Surrogate-model predictions

Formula	Space group	Case	Method	Result
ZnSe	-	Si_i(+4), zinc-blende	ML-predicted r2SCAN	migration barrier 1.96 eV
ZrO2	P42/nmc	N interstitial, q = -1, tetragonal	estimated r2SCAN	migration energy 1.12 eV
Al2O3	C2/m	Se migration by the interstitial mechanism, θ-phase, charge +2	surrogate HSE06	migration barrier 0.7 eV
bulk 2H-MoS2	-	-1 state of P(i)	estimated r2SCAN	kinetic barrier to long-range diffusion 1.05 eV